Estimates, from a fitted model

For each compound: ML-estimated fundamental gap [electron-volts]; ML-estimated room-temperature thermal conductivity [W m⁻¹ K⁻¹]; ML-estimated coefficient of thermal expansion [10⁻⁶/K]; ML-estimated formation enthalpy [eV/atom]; ML-estimated Debye temperature θ_D [K]
Cs2AgBiBr3.46I2.54: 2.13 0.31 25.8 -1.1 130
Na2SrGeSe4: 2.72 1.1 23.4 -1.3 210
KLaCdSe3: 2.61 1.1 17.8 -1.6 180
monoclinic As3FeO9 [Cc, monoclinic]: 2.86 4.8 7.0 -1.4 410
orthorhombic ZnSi [Pbca, orthorhombic]: 0.93 5.4 12.7 -0.01 410
RbLaSiSe4: 2.97 0.8 19.2 -1.5 180
orthorhombic YPO3 [Pnma, orthorhombic]: 5.69 4.0 11.0 -3.2 450
Na2In2SnS6: 2.65 1.4 14.9 -0.9 200
Cs3In0.9Sb1.1Br9: 2.46 0.27 33.5 -1.4 130
CrC4BrO5: 2.89 4.2 17.5 -1.0 250
La3Ta4Cu6Sb3O28: 2.24 2.4 7.1 -2.3 430
Cs3Ag9P4S15.99Te0.01: 2.70 0.30 17.0 -0.55 190
CsMgP: 1.78 2.7 22.0 -0.8 250
TlCrSi1.4Hf0.6S7: 1.59 0.9 11.9 -0.9 240
Lu4In3SbTe12: 0.70 0.62 13.0 -0.9 170
Zn1.2Mg1.8Sb2: 0.49 1.9 19.5 -0.36 230